GaAlO3 (No. 155), Mg on the Ga site (MgGa) | ML-DD-RSH-CAM (remark: further charges may be stable) | E(0/1-) - E_VBM 2.0 eV
Zr2N2Se (No. 194), Al on the Zr site (AlZr) | ML-HSE06 (remark: further charges may be stable) | E(0/1-) - E_VBM 0.0 eV
CdBeSe2 (Cm), Cd vacancy | ML-HSE06 (remark: further charges may be stable) | E(0/1-) - E_VBM 0.7 eV
MoO3 (P21/m), Nb on Mo's site | ML-r2SCAN+rVV10 with HSE06 band edges (remark: further charges may be stable) | E(0/1-) - E_VBM 1.5 eV
SrIn2Se4 (No. 70), Sn on the In site (SnIn) | ML-r2SCAN+rVV10 with HSE06 band edges (remark: further charges may be stable) | E(0/1-) - E_VBM 2.0 eV
KAlGe2Sb3 (Cm), interstitial Sb | ML-r2SCAN+rVV10 with HSE06 band edges (remark: further charges may be stable) | E(0/1-) - E_VBM 0.5 eV
Li2BeSnSe4 (No. 82), Al on the Sn site (AlSn) | ML-r2SCAN with HSE06 band edges (remark: further charges may be stable) | E(0/1-) - E_VBM 0.6 eV
triclinic CaSi2O5, C on the O site (CO) | ML-HSE06 (remark: further charges may be stable) | E(0/1-) - E_VBM 3.4 eV